# Properties predicted by machine learning for possibly hypothetical materials

With ML-HSE06, we obtain for Si on the Al site in krieselite (Al2GeO4F2) (remark: further charges may be stable) an E(+1/0) - E_VBM of 5.8 eV. Calculations on the (0001) facet of bismuth trioxide [R-3m] (from the bulk band edges) with ML-HSE06 yield an ionisation energy of 6.1 eV. With ML-HSE06 + SOC, we obtain for an InGaN (In fraction 0.125)/In0.3125Al0.4375Ga0.25N heterostructure (substrate: In0.125Al0.75Ga0.125N(0001)) (remark: this method failed a lab check) a VBO (first layer − the second layer) of 0.1 eV. Calculations on Cd (0001) on a LiGaO2 (010) substrate with ML-r2SCAN+rVV10 (remark: this method failed a lab check) yield an interfacial work of separation of 0.8 J/m^2. Calculations on Al2PtCa [Imma] with ML-r²SCAN yield a Drude plasma frequency of 4.3 eV. With ML-r²SCAN, we obtain for a neutral vacancy on the N sublattice in KAuN12 [C2/c] (N-rich) a formation energy of -0.1 eV. Calculations on amorphous La23Ti41Sr30W6 with ML-r²SCAN (remark: a learned potential made the glass; the modulus is about 15% above a fully relaxed glass's) yield a modulus of elasticity of 27 GPa. With ML-r²SCAN, we obtain for sodium fluoride [Fm-3m] (remark: without LO-TO splitting) a maximum zone-center phonon frequency (no LO-TO splitting) of 237 cm-1.